Surrogate-model predictions

formula  symmetry  case  method  complex binding energy, Mo_Zn(0) + Cu_i(+1) → Mo_Zn–Cu_i(+1) [eV]
zinc-blende ZnS  F-43m  molybdenum atom occupying a zinc site next to a copper atom at an interstitial site  estimated HSE06  0.44